Predictions of a model fitted to DFT for known or invented materials

Crystal; Method; Remark; W_sep [J/m^2]
rhombohedral KPrS2 (10-14) on top of trigonal SnS2 (0001), lattice match 2; ML-r2SCAN+rVV10; this method failed a lab check; 0.29
rhombohedral KTbS2 (0001) on top of monoclinic Y2Si2O7 (110); ML-r2SCAN+rVV10; this method failed a lab check; 0.39
orthorhombic FeSe2 (010) on top of L21 Co2MnGe (100); ML-r2SCAN+rVV10; this method failed a lab check; 2.73
bcc Nb (110) on top of PbFCl-type NdOCl (001); ML-r2SCAN+rVV10; this method failed a lab check; 0.74
orthorhombic SiSe2 (010) on top of rhombohedral GaBO3 (10-14); ML-r2SCAN+rVV10; this method failed a lab check; 0.24
Pnma Co2Si(001) on Pm-3m MgPd(110), fit 4; ML-r2SCAN+rVV10; this method failed a lab check; 2.90
P63mc CuI(10-10) on I-42d CuGaSe2(101); ML-r2SCAN+rVV10; this method failed a lab check; 0.38
rhombohedral Bi (0001) on top of tetragonal CuAl2 (101); ML-r2SCAN+rVV10; this method failed a lab check; 0.85
Fm-3m Pt(111) on P-3m1 La2O3(0001); ML-r2SCAN+rVV10; this method failed a lab check; 1.40
orthorhombic Cu2SnTe3 (010) on top of orthorhombic AlGaN2 (100) [wurtzite (11-20)]; ML-r2SCAN+rVV10; this method failed a lab check; 0.71
rhombohedral CsICl2 (10-11) on top of cubic Bi4Si3O12 (110); ML-r2SCAN+rVV10; this method failed a lab check; 0.48
hexagonal Ta2GaC (0001) on top of cubic SrS (100); ML-r2SCAN+rVV10; this method failed a lab check; 1.21